Machine-learning estimates, not calculations

[ML-estimated r²SCAN+rVV10] Fm-3m aluminum(111)/P6_3mc cadmium selenide (0001)B (remark: this method failed a lab check: work of separation): work of separation = 0.8 J/m²
[ML-estimated r²SCAN+rVV10] I4/mcm ditantalum boride (211)/Pnnm indium monosulfide (010) (remark: this method failed a lab check: work of separation): work of separation = 2.9 J/m²
[ML-estimated r²SCAN+rVV10] Im-3m tantalum(110)/Fd-3m silicon(100) (remark: this method failed a lab check: work of separation): work of separation = 3.9 J/m²
[ML-estimated r²SCAN+rVV10] Pm-3m Cu3Au(100)/P4/nmm BaZrN2(001) (remark: this method failed a lab check: work of separation): work of separation = 1.1 J/m²
[ML-estimated r²SCAN+rVV10] R-3m Ca2PI(10-14)/I-42m copper tungsten sulfide (001): work of separation = 0.3 J/m²
[ML-estimated r²SCAN+rVV10] Cmce cobalt digermanide (201)/Fd-3m LaRh2(100): work of separation = 3.1 J/m²
[ML-estimated r²SCAN+rVV10] I4/mcm pentatungsten trisilicide (100)/R-3m RbNdO2(0001) (remark: this method failed a lab check: work of separation): work of separation = 0.5 J/m²
[ML-estimated r²SCAN+rVV10] Pnma Pt2Ge3(100) on R-3m HgIn(10-14): work of separation = 2.1 J/m²
[ML-estimated r²SCAN+rVV10] cobalt aluminide (110) bonded to Si-terminated W5Si3-type pentamolybdenum trisilicide (110) (remark: this method has passed no lab check, and failed one on pairs that react): work of separation = 3.6 J/m²
[ML-estimated r²SCAN+rVV10] P-31c Ti6O(0001)/Pm-3m TbZn(100): work of separation = 3.4 J/m²
[ML-estimated r²SCAN+rVV10] Im-3m sodium(110)/Fm-3m lanthanum nitride (100) (remark: this method failed a lab check: work of separation): work of separation = 0.4 J/m²
[ML-estimated r²SCAN+rVV10] C2/m Ni3Sn4(20-1) on Pm-3m NiAl(111): work of separation = 3 J/m²
[ML-estimated r²SCAN+rVV10] AgMg(110) on HfSi(111) (FeB structure) (remark: this method has passed no lab check, and failed one on pairs that react): work of separation = 2.1 J/m²
[ML-estimated r²SCAN+rVV10] Pm-3m LaMg(110)/P6_3/mmc rhodium monotelluride (10-10): work of separation = 2.5 J/m²
[ML-estimated r²SCAN+rVV10] Cmcm Sr3Sn2O7(100)/I4mm PZT 50/50 (110) [perovskite (100)]: work of separation = 2.8 J/m²
[ML-estimated r²SCAN+rVV10] Fm-3m niobium carbide (100)/P-3m1 titanium diselenide (0001): work of separation = 1 J/m²
[ML-estimated r²SCAN+rVV10] Cmcm hafnium pentatelluride (010)/Im-3m molybdenum(111): work of separation = 2.1 J/m²
[ML-estimated r²SCAN+rVV10] P6_3mc magnesium telluride (10-10)/Fm-3m strontium oxide (100): work of separation = 0.7 J/m²
[ML-estimated r²SCAN+rVV10] Fd-3m LaMg2(110)/R-3m boron subarsenide (10-11) (remark: this method failed a lab check: work of separation): work of separation = 3.1 J/m²
[ML-estimated r²SCAN+rVV10] Im-3m sodium(100)/F-43m beryllium sulfide (100) (remark: this method failed a lab check: work of separation): work of separation = 0.8 J/m²
[ML-estimated r²SCAN+rVV10] hafnium(0001) bonded to scheelite-type calcium molybdate (112) (remark: this method failed a lab check: a work of adhesion's change between two substrates): work of separation = 3 J/m²
[ML-estimated r²SCAN+rVV10] R-3 Ba2BiSbO6(01-12)/Fdd2 Sr3As4(110): work of separation = 1.1 J/m²
[ML-estimated r²SCAN+rVV10] Im-3m iron(100)/Pm-3m NdCd(100): work of separation = 3.1 J/m²
[ML-estimated r²SCAN+rVV10] Ima2 barium indate (100)/Pnma molybdenum trioxide (100): work of separation = 0.5 J/m²